| Crystal | Space group | Case | Theory | Remark | Result |
|---|---|---|---|---|---|
| orthorhombic NiIn2Te4 (nickel indium telluride) | Cccm | neutral tellurium-site vacancy (V_{Te}) | ML-r2SCAN+rVV10 | - | total magnetic moment change ΔM upon vacancy formation 0.001 μB |
| Ca3Ti2O7 | Pbcn | at 300 K | ML-r2SCAN+U | - | thermal-conductivity-weighted median phonon group velocity 3.66 km s⁻¹ |
| monoclinic ZnCd2AsI3 | Pm | - | ML-r2SCAN+rVV10 shifted to the HSE06 gap | - | refractive index at 589 nm for light polarized along c 2.60 |
| triclinic BaCr2As4O14 | P-1 | - | ML-r2SCAN+U and HSE06 | - | index of refraction (n) 1.78 |
| monoclinic C4H2TlN3O4 | P21/c | - | ML-HSE06 | - | estimated minimum vertical gap between the valence and conduction bands 3.44 eV |
| orthorhombic LiB6N | Amm2 | at a temperature of 300 K | ML-r2SCAN | - | κ_lat 48 W/(m K) |
| triclinic Ba5Sr5Ca2F24 (barium strontium calcium fluoride) | P1 | - | ML-r2SCAN | - | r2SCAN-calculated gap in the absence of spin-orbit effects 7.40 eV |
| monoclinic Ti3H4KBr7O | P21 | - | ML-r2SCAN+rVV10 and r2SCAN | - | mean energy of the longitudinal polar phonons 32.0 meV |
| MgAs4 | P41212 | Te on As's site | ML-HSE06 | further charges may be stable | (0/+) donor level below the conduction band 0.20 eV |
| tetragonal MnTiO4 (manganese titanium oxide) | I41md | - | ML-r2SCAN+U | - | spacing of the two lowest conduction bands in the spin channel of the CBM 0.14 eV |
| amorphous Ti84Hf9Zr4B3 | - | - | ML-r2SCAN | a learned potential made the glass | mean coordination 12.0 |
| Nb5Si3/AlGaAs2(110) contact | - | - | ML-r2SCAN with HSE06 band edges | this method failed a lab check | p-type barrier height 0.96 eV |
| Fe5RhGa2 | Pbam | - | ML-r2SCAN | - | K 169 GPa |
| monoclinic Zr-Ag-Mo compound Zr6Ag2Mo | P21/c | - | ML-r2SCAN | - | mass per unit volume 7.44 g/cm^3 |
| tetragonal Li5AgSb2 (lithium silver antimonide) | P-4m2 | - | ML-r2SCAN+U and HSE06 | - | band center of the strongest IR absorption 246 cm^-1 |
| tetragonal CoMnO2 (cobalt manganese oxide) | P-4m2 | - | ML-r2SCAN+rVV10 | - | elastic constant C11 178 GPa |